Rough figures, taken from calculations and perturbed at random.

[approximate DFT (r2SCAN)] The diffusion activation energy for diffusion of Ru-site Nb via Ru vacancies in Ru is 5.0 eV.
Question: For Sn_Ge or Sn_Si at the Si$_{0.5}$Ge$_{0.5}$/Si(001) interface (1.69×10¹⁴ per cm²) (remark: the alloy is an ordered stand-in), what is the E(Si site, bulk Si$_{0.5}$Ge$_{0.5}$) − E(main interface site) in approximate hybrid DFT (HSE06)? Answer: 0.00 eV.
In the case of the PtS$_{2}$/MoSTe vdW heterojunction (remark: this method failed a lab check: barrier for holes), the valence-band offset (MoSTe minus PtS$_{2}$) from approximate r²SCAN+rVV10 with HSE06 band edges is about 1.76 eV.
Note that the approximate hybrid DFT (HSE06) (1-/2-) defect level above the top of the valence band for a vacancy of O next to interstitial H in cubic Y2O3 (Ia-3) is about 5.3 eV.
Estimated bulk-to-site segregation energy for a substitutional antimony impurity at the a-Ti$_{0.33}$(Si,Ge)0.67-on-Si$_{0.5}$Ge$_{0.5}$ contact (sample 2, atomic plane 1, Si site 1, first shell of 2 Ge and 2 Si) (approximate HSE06 (VASP, unrelaxed)): about -1.24 eV.
The approximate hybrid DFT (HSE06) prediction for the interfacial segregation energy (Si bulk reference) of Te incorporated on Ge or Si sites at the boundary between the Ge layer and the underlying Si(110) (1.59×10¹⁴ per cm²) is about -0.20 eV.
For Zn migration by the interstitial mechanism in AlN (P63mc, wurtzite, charge +2), we find the approximate DFT (r2SCAN) E$_{m}$ (3D, upper bound) to be 1.7 eV.
Approximate hybrid DFT (HSE06) association energy (E$_{F}$ at the VBM, positive if bound) for the $\mathrm{Ta_{W}}$-$\mathrm{V_{S}}$ associate in tungstenite (WS$_{2}$) (P6$_{3}$/mmc): -0.03 eV.
The approximate hybrid DFT (HSE06) number for the association energy (($\mathrm{B_{Si}}$–$\mathrm{Ga_{Si}}$)$^{1-}$ formed from $\mathrm{B_{Si}}^{1-}$ + $\mathrm{Ga_{Si}}^{1-}$ + h⁺, positive if bound) of the $\mathrm{B_{Si}}$-$\mathrm{Ga_{Si}}$ associate in Si is -0.20 eV.
Within the approximate DFT (r2SCAN) approximation, the max. E$_{TS}$ over solute jumps for diffusion of N-site As via N vacancies in orthorhombic Si$_{2}$N$_{2}$O (Cmc2$_{1}$, singly positive) (remark: The program warned of excitonic_instability at the lowest form or on the highest hop, so an electronic state may not be the lowest; At the highest saddle the closed shell isn't the lowest electronic state) takes the value about 3.81 eV.
Our approximate r²SCAN+rVV10 with HSE06 band edges estimate of the conduction-band offset (BN minus GeI$_{2}$) for the BN/GeI$_{2}$ vdW heterojunction is about 2.35 eV.
The valence-band offset (AlAs minus BiSe$_{2}$) obtained with approximate r²SCAN+rVV10 with HSE06 band edges for cubic AlAs(100)/monoclinic BiSe$_{2}$(100) is -0.7 eV.
The predicted n-type barrier height for a ScSb contact on GaAs(001) (remark: this method failed its lab check), using approximate r²SCAN with HSE06 band edges, is about 0.6 eV.
